Machine-learning estimates, not calculations

| Crystal | Functional | Remark | Work of separation per unit area [J/m2] |
|---|---|---|---|
| cubic Fe(110) deposited on orthorhombic CaH2(100) | ML-estimated r2SCAN+rVV10 | this method failed a lab check: work of separation | 2.17 |
| cubic Ge(111) deposited on rock-salt TbN(100) | ML-estimated r2SCAN+rVV10 | - | 1.33 |